{"formula": "interface of LaxBi1−xAlO3 (x = 0.5) with AgTaO3 (substrate: NdGaO3(001))", "xc": "an ML model of a dielectric-dependent hybrid + spin-orbit coupling", "remark": "this method failed a lab check", "ΔE_v (first layer relative to the second layer) [eV]": -0.51}
{"formula": "Zr2Si on Cd2SeTe(001)", "xc": "ML-r2SCAN with HSE06 band edges", "remark": "this method failed a lab check", "Schottky barrier height for electrons [eV]": -0.03}
{"formula": "Mg2ScSi9Pd3", "sg": "Pmna, #53", "xc": "ML-r2SCAN", "shear modulus G [GPa]": 50}
{"formula": "orthorhombic Zn2SnO4(001) [spinel (100)]/cubic CsBr(110) interface, lattice match 2", "xc": "ML-r2SCAN+rVV10 with HSE06 band edges", "ΔE_v (film relative to the substrate) [eV]": 0.32}